Sc<sub>6</sub>K<sub>2</sub>Se<sub>9</sub> in P-31m, trigonal, (2-1-11)-oriented surface | ML-RPBE | energy of nitrogen adsorption with the revised Perdew–Burke–Ernzerhof (RPBE) functional 0.51 eV
Mg<sub>2</sub>GdCa in Fm-3m, cubic, (311)-oriented surface | ML-r²SCAN | hydrogen adsorption energy calculated with the r²SCAN functional -0.91 eV
Zr2Rh3Cu4 in C2/m, (100) surface | ML-RPBE | ΔE<sub>ads</sub>(CO) at the RPBE level -1.55 eV
W<sub>10</sub>Ce<sub>4</sub>Ca<sub>5</sub> in C2/m, monoclinic, (010)-oriented surface | ML-RPBE | energy of sulfur adsorption with the revised Perdew–Burke–Ernzerhof (RPBE) functional -3.13 eV
ZnFe2Te4 in I-4, (100) surface | ML-r²SCAN | hydrogen adsorption energy calculated with the r²SCAN functional 0.30 eV
Li<sub>2</sub>B in Cmcm, orthorhombic, (133)-oriented surface | an ML model of the study of adsorption in HSE06 (starting from r2SCAN+rVV10's structures) | CO adsorption energy (HSE06) -1.17 eV
Sc<sub>5</sub>NiC<sub>4</sub> in C2/m, monoclinic, (100)-oriented surface | an ML model of the study of adsorption in HSE06+D4 (starting from r2SCAN's structures) | ΔE<sub>ads</sub> of H (HSE06-D4) -1.41 eV
W4GaC2 in Cmcm, (010) surface | ML-RPBE | energy of hydrogen adsorption with the revised Perdew–Burke–Ernzerhof (RPBE) functional -0.44 eV
PdCoB in Fmmm, (100) surface | ML-r²SCAN | hydrogen adsorption energy calculated with the r²SCAN functional -0.53 eV
ZnEr<sub>4</sub> in I4/mmm, tetragonal, (110)-oriented surface | ML-RPBE | ΔE<sub>ads</sub>(CO) at the RPBE level -2.50 eV
BaCoO2 in P3121, (01-12) surface | ML-RPBE | ΔE<sub>ads</sub>(OH) at the RPBE level -0.54 eV
Pd<sub>2</sub>Cu<sub>4</sub>Ru in R-3m, rhombohedral, (02-21)-oriented surface | ML-RPBE | energy of nitrogen adsorption with the revised Perdew–Burke–Ernzerhof (RPBE) functional 0.12 eV
Ni<sub>4</sub>Al<sub>15</sub>Hf<sub>2</sub>Y<sub>3</sub> in R-3m, rhombohedral, (01-12)-oriented surface | ML-RPBE | energy of oxygen adsorption with the revised Perdew–Burke–Ernzerhof (RPBE) functional -2.30 eV
ZnPbBP<sub>2</sub>O<sub>9</sub> in P-1, triclinic, (100)-oriented surface | ML-BEEF-vdW, on RPBE's structures | BEEF-vdW hydrogen adsorption energy E<sub>ads</sub> -1.05 eV
Rh<sub>2</sub>In in Fd-3m, cubic, (111)-oriented surface | ML-RPBE | ΔE<sub>ads</sub>(OH) at the RPBE level 0.19 eV
Zn<sub>2</sub>Ti<sub>2</sub>O<sub>7</sub> in P3<sub>1</sub>21, trigonal, (10-13)-oriented surface | an ML model of the study of adsorption in HSE06+D4 (starting from r2SCAN's structures) | ΔE<sub>ads</sub> of H (HSE06-D4) -1.69 eV
MnNi<sub>2</sub>Sb in Fm-3m, cubic, (110)-oriented surface | ML-r²SCAN | oxygen adsorption energy calculated with the r²SCAN functional -0.22 eV
Ga<sub>26</sub>Ni<sub>2</sub>Co<sub>9</sub> in P-3m1, trigonal, (0001)-oriented surface | an ML model of the study of adsorption in HSE06+D4 (starting from r2SCAN's structures) | ΔE<sub>ads</sub> of H (HSE06-D4) -0.55 eV
ZrAs (zirconium monoarsenide) in P6<sub>3</sub>/mmc, hexagonal, (10-10)-oriented surface | an ML model of the study of adsorption in HSE06 (starting from r2SCAN's structures) | CO adsorption energy (HSE06) -1.18 eV
Hf<sub>2</sub>Te in Pnma, orthorhombic, (001)-oriented surface | an ML model of the study of adsorption in HSE06+D4 (starting from r2SCAN's structures) | ΔE<sub>ads</sub> of H (HSE06-D4) -1.22 eV
TiNaCsO<sub>3</sub> in Cmcm, orthorhombic, (001)-oriented surface | an ML model of the study of adsorption in HSE06+D4 (starting from r2SCAN+rVV10's structures) | CO adsorption energy (HSE06+D4) -0.57 eV
Ni<sub>2</sub>Ti<sub>2</sub>MgYCaO<sub>10</sub> in P-1, triclinic, (100)-oriented surface | ML-RPBE | energy of hydrogen adsorption with the revised Perdew–Burke–Ernzerhof (RPBE) functional -1.67 eV
Ni<sub>9</sub>Fe<sub>2</sub>Cr in P4/mmm, tetragonal, (111)-oriented surface | ML-RPBE | energy of hydrogen adsorption with the revised Perdew–Burke–Ernzerhof (RPBE) functional -0.54 eV
Ni<sub>8</sub>V<sub>2</sub>B in Immm, orthorhombic, (010)-oriented surface | ML-RPBE | energy of chlorine adsorption with the revised Perdew–Burke–Ernzerhof (RPBE) functional -1.60 eV
Ti<sub>4</sub>HfN<sub>5</sub> in R-3m, rhombohedral, (0001)-oriented surface | ML-BEEF-vdW, on RPBE's structures | BEEF-vdW hydrogen adsorption energy E<sub>ads</sub> -0.91 eV
Ba2Pt6InAl in R-3m, (11-23) surface | ML-RPBE | ΔE<sub>ads</sub>(OH) at the RPBE level -0.59 eV
PtSr<sub>6</sub>Sb<sub>2</sub> in P-62m, hexagonal, (30-32)-oriented surface | ML-r²SCAN | fluorine adsorption energy calculated with the r²SCAN functional -3.39 eV
Y<sub>2</sub>C<sub>2</sub>Te in Cmcm, orthorhombic, (130)-oriented surface | ML-RPBE | energy of nitrogen adsorption with the revised Perdew–Burke–Ernzerhof (RPBE) functional -0.29 eV
Tc<sub>5</sub>U in P-62m, hexagonal, (10-10)-oriented surface | ML-RPBE | energy of sulfur adsorption with the revised Perdew–Burke–Ernzerhof (RPBE) functional -2.66 eV
ZnAgMg<sub>2</sub>Ba in I4mm, tetragonal, (100)-oriented surface | an ML model of the study of adsorption in HSE06+D4 (starting from r2SCAN's structures) | ΔE<sub>ads</sub> of S (HSE06-D4) -2.67 eV
RhFeYSi<sub>2</sub> in I-4m2, tetragonal, (103)-oriented surface | ML-RPBE | energy of hydrogen adsorption with the revised Perdew–Burke–Ernzerhof (RPBE) functional -0.31 eV
Hf<sub>2</sub>Sc<sub>2</sub>O<sub>7</sub> in C2/m, monoclinic, (111)-oriented surface | ML-RPBE | energy of chlorine adsorption with the revised Perdew–Burke–Ernzerhof (RPBE) functional 0.26 eV